# Surrogate-model predictions for real and hypothetical materials

Compound  Method  Remark  Young's modulus [GPa]
amorphous Fe0.89H0.06Ti0.05  ML-DFT (r2SCAN)  a learned potential made the glass; the modulus is about 15% above a fully relaxed glass's  139
amorphous Ge0.59Te0.38Sb0.03  ML-r2SCAN+rVV10  a learned potential made the glass  38.9
amorphous Si0.51Ti0.39Sc0.06P0.04O1.99  ML-r2SCAN+rVV10  a learned potential made the glass  71
amorphous Zr0.95Mg0.05Ox  ML-r2SCAN+rVV10  a learned potential made the glass  140